Machine-learning estimates, not calculations

Q: What does ML-predicted r²SCAN+rVV10 give for Im-3m W(110) on I4/mmm Ba2SnO4(001) (remark: this method failed a lab check: work of separation)?
A: The interfacial work of separation is 1.03 J/m2.

Q: What does ML-predicted r²SCAN+rVV10 give for F-43m VFeSb(110) on I-42d ZnSnAs2(110)?
A: The interfacial work of separation is 2.43 J/m2.

Q: What does ML-predicted r²SCAN+rVV10 give for ZrSiSe (001) [P4/nmm]/ZnSe (100) [F-43m] (remark: this method failed a lab check: work of separation)?
A: The interfacial work of separation is 0.28 J/m2.

Task: estimate the ML-predicted r²SCAN+rVV10 result for Cmc21 BaZnF4(010) on P-4m2 AlInAs2(100) [zincblende (110)].
Answer: interfacial work of separation 0.94 J/m2

Task: estimate the ML-predicted r²SCAN+rVV10 result for CuS2 (110) [Pa-3]/ZrRu (100) [Pm-3m].
Answer: interfacial work of separation 5.29 J/m2

Q: What does ML-predicted r²SCAN+rVV10 give for Pm-3m HoTl(110) on Fm-3m NdTe(100)?
A: The interfacial work of separation is 1.18 J/m2.

Q: What does ML-predicted r²SCAN+rVV10 give for CoPt (001) [P4/mmm]/TmIn3 (110) [Pm-3m]?
A: The interfacial work of separation is 3.27 J/m2.

Q: What does ML-predicted r²SCAN+rVV10 give for InGaAs2 (100) [P-4m2] [zincblende (110)]/Ag2O (110) [Pn-3m]?
A: The interfacial work of separation is 1.42 J/m2.

Q: What does ML-predicted r²SCAN+rVV10 give for CuAl (001) [C2/m]/La2O2Se (0001) [P-3m1] (remark: this method failed a lab check: work of separation)?
A: The interfacial work of separation is 1.28 J/m2.

Q: What does ML-predicted r²SCAN+rVV10 give for Na (110) [Im-3m]/MgV2O6 (001) [C2/m] (remark: this method failed a lab check: work of separation)?
A: The interfacial work of separation is 1.11 J/m2.

Q: What does ML-predicted r²SCAN+rVV10 give for I4/mcm Ta2Ni(110) on P63/mmc AuSn(10-10)?
A: The interfacial work of separation is 3.54 J/m2.

Q: What does ML-predicted r²SCAN+rVV10 give for TbTe (100) [Fm-3m]/HoRh (110) [Pm-3m]?
A: The interfacial work of separation is 1.46 J/m2.

Q: What does ML-predicted r²SCAN+rVV10 give for Nb3Pt (110) [Pm-3n]/BaMgF4 (010) [Cmc2_1] (remark: this method failed a lab check: work of separation)?
A: The interfacial work of separation is 1.15 J/m2.

Q: What does ML-predicted r²SCAN+rVV10 give for Sn (100) [I4_1/amd]/Ti5Si4 (100) [P4_12_12]?
A: The interfacial work of separation is 2.31 J/m2.

Task: estimate the ML-predicted r²SCAN+rVV10 result for ZrCoBi (100) [F-43m]/MgO (100) [Fm-3m].
Answer: interfacial work of separation 1.02 J/m2

Task: estimate the ML-predicted r²SCAN+rVV10 result for Fm-3m Ir(100) on P63mc CdSe(10-10) (remark: this method failed a lab check: work of separation).
Answer: interfacial work of separation 1.98 J/m2